Task: estimate the ML-r2SCAN result for CsZr4Cl11 in C2.
Answer: mean electron mass 7 m_e

Q: What does ML-r2SCAN give for AuZr$_{2}$YF$_{10}$ in P2$_{1}$/c, #14?
A: The mean electron mass is 3 m_e.

Task: estimate the ML-r²SCAN+U result for FeNa$_{2}$F$_{5}$ in C2/c, #15.
Answer: mean electron mass 48 m_e

Q: What does ML-r²SCAN+rVV10 give for LiSrCsBr$_{4}$ in P2$_{1}$/m, #11?
A: The mean electron mass is 0.4 m_e.

Q: What does ML-r²SCAN+U give for K$_{3}$PuO$_{4}$(OH)$_{2}$·2H$_{2}$O in P2$_{1}$/c, #14?
A: The mean electron mass is 27 m_e.

Q: What does ML-r2SCAN give for LiAgAl2Te4 in Pm?
A: The mean electron mass is 0.26 m_e.

Task: estimate the ML-r2SCAN result for Cu$_{6}$Tl$_{6}$U$_{3}$TeAs$_{2}$S$_{14}$ in C2/m, #12.
Answer: mean electron mass 7 m_e

Q: What does ML-r²SCAN+U give for Cu$_{3}$Cs$_{4}$F$_{10}$ in C2/m, #12?
A: The mean electron mass is 15 m_e.

Q: What does ML-r²SCAN+U+rVV10 give for MnTlRbF$_{4}$ in P2$_{1}$/m, #11?
A: The mean electron mass is 0.7 m_e.

Q: What does ML-r²SCAN+U give for Co$_{2}$NiSrO$_{6}$ in I4mm, #107?
A: The mean electron mass is 5 m_e.

Q: What does ML-r2SCAN give for Ac$_{3}$Fr$_{3}$Si$_{5}$As$_{6}$H$_{4}$ in P6$_{3}$/m, #176?
A: The mean electron mass is 0.5 m_e.

Task: estimate the ML-r²SCAN+rVV10 result for Mg$_{16}$NaK$_{3}$As$_{3}$P$_{9}$ in R$\bar{3}$m, #166.
Answer: mean electron mass 0.4 m_e

Task: estimate the ML-r²SCAN+rVV10 result for Sr2CaI6 in P42/mnm.
Answer: mean electron mass 0.8 m_e

Q: What does ML-r2SCAN give for Ta$_{2}$K$_{4}$SeO$_{3}$F$_{6}$ in Pnma, #62?
A: The mean electron mass is 4 m_e.

Task: estimate the ML-r2SCAN result for MnZnS2 in Cm.
Answer: mean electron mass 1.2 m_e

Q: What does ML-r2SCAN give for SnTl$_{2}$F$_{6}$ in P$\bar{3}$m1, #164?
A: The mean electron mass is 0.6 m_e.

Task: estimate the ML-r²SCAN+rVV10 result for BaNa$_{2}$Cl$_{4}$ in Cmcm, #63.
Answer: mean electron mass 0.8 m_e

Task: estimate the ML-r²SCAN+rVV10 result for Pb$_{2}$In$_{3}$RbCl$_{8}$ in Pbam, #55.
Answer: mean electron mass 0.7 m_e

Q: What does ML-r²SCAN+rVV10 give for Yb$_{2}$Ba$_{3}$O$_{6}$ in I4/mmm, #139?
A: The mean electron mass is 17 m_e.

Task: estimate the ML-r2SCAN result for Ca2(NbO4)I in P21/c.
Answer: mean electron mass 2.4 m_e

Task: estimate the ML-r2SCAN result for Sr$_{3}$O$_{9}$S$_{2}$ in P2$_{1}$/m, #11.
Answer: mean electron mass 0.6 m_e

Task: estimate the ML-r2SCAN result for Ag$_{2}$S$_{5}$O$_{16}$ in C2/c, #15.
Answer: mean electron mass 0.7 m_e

Task: estimate the ML-r²SCAN+U result for V$_{2}$Si$_{2}$O$_{7}$ in P$\bar{3}$1m, #162.
Answer: mean electron mass 14 m_e

Task: estimate the ML-r²SCAN+rVV10 result for ScSnS3 in R-3.
Answer: mean electron mass 0.7 m_e